Surrogate-model predictions

Within ML-predicted HSE06, a pair made of interstitial Fe and a N-on-O substitution in o-HfO₂ [Pca2₁] is found to have a pairing energy for E_F at midgap (positive means attraction) of 0.82 eV.
A pair made of a Be-on-Hf substitution and a Be-on-Hf substitution in HfZrO₄ (hafnium zirconium oxide) [Pc] (ordered alloy structure) was studied in estimated HSE06, where its pairing energy for neutral pair from neutral constituents (positive means attraction) equals 2.16 eV.
Within surrogate HSE06, a pair made of a Mg-on-Si substitution and a B-on-C substitution in 4H-SiC [P6₃mc] is found to have a pairing energy for E_F at midgap (positive means attraction) of -0.16 eV.
Within ML-HSE06, a pair made of a Ni-on-Mg substitution and a La-on-Mg substitution in rock salt MgO is found to have a pairing energy for La_Mg• + Ni_Mg• -> (La_Mg-Ni_Mg)•• (positive means attraction) of -0.3 eV.